Surrogate-model predictions for possibly hypothetical materials (not first-principles results)

Calculations on Im-3m Ta(100) on P42/ncm AuBr(001), fit 2 with ML-r²SCAN+rVV10 with HSE06 band edges (remark: this method failed a lab check) yield an E_F − E_v at the interface of 0.69 eV. Calculations on a film of Sb(0001) (R3̄m) on HgCdO₂(100) (C2/m) with ML-r²SCAN+rVV10 with HSE06 band edges (remark: this method failed a lab check) yield an E_F − E_v at the interface of 1.90 eV. With ML-r²SCAN+rVV10 with HSE06 band edges, we obtain for P4/mmm TiAlN2(001) [rock salt (100)] on P-3m1 Er2O2Se(01-11) (remark: this method failed a lab check; 4f levels left out) an E_F − E_v at the interface of 2.61 eV. Calculations on a film of NiB(010) (Cmcm) on GaP(110) (F4̄3m) with ML-r²SCAN+rVV10 with HSE06 band edges (remark: this method failed a lab check) yield an E_F − E_v at the interface of 0.93 eV. With ML-r²SCAN+rVV10 with HSE06 band edges, we obtain for a film of Mg(101̄1) (P6₃/mmc) on MgGeN₂(010) (Pna2₁), lattice match 2 (remark: this method failed a lab check) an E_F − E_v at the interface of 2.57 eV. With ML-r²SCAN+rVV10 with HSE06 band edges, we obtain for a film of Ru₇B₃(0001) (P6₃mc) on RbH(100) (Fm3̄m) (remark: this method failed a lab check) an E_F − E_v at the interface of 3.42 eV. With ML-r²SCAN+rVV10 with HSE06 band edges, we obtain for a film of Pd(100) (Fm3̄m) on Bi₂OS₂(001) (P4/nmm) (remark: this method failed a lab check) an E_F − E_v at the interface of 1.11 eV. Calculations on P63/mmc Ti2AlC(0001) on P42/mnm ZnF2(101) with ML-r²SCAN+rVV10 with HSE06 band edges (remark: this method failed a lab check) yield an E_F − E_v at the interface of 4.98 eV. Calculations on a film of RuAl(100) (Pm3̄m) on LaOF(101) (P4/nmm), lattice match 2 with ML-r²SCAN+rVV10 with HSE06 band edges (remark: this method failed a lab check) yield an E_F − E_v at the interface of 3.37 eV. With ML-r²SCAN+rVV10 with HSE06 band edges, we obtain for a film of MoP(101̄0) (P6̄m2) on MgTe(100) (Fm3̄m) (remark: this method failed a lab check) an E_F − E_v at the interface of 0.59 eV. With ML-r²SCAN+rVV10 with HSE06 band edges, we obtain for a film of TbZn(110) (Pm3̄m) on CaS(100) (Fm3̄m) (remark: this method failed a lab check; 4f levels left out) an E_F − E_v at the interface of 3.02 eV. With ML-r²SCAN+rVV10 with HSE06 band edges, we obtain for a film of Sc₅Si₃(101̄0) (P6₃/mcm) on BaSe(100) (Fm3̄m) (remark: this method failed a lab check) an E_F − E_v at the interface of 2.50 eV.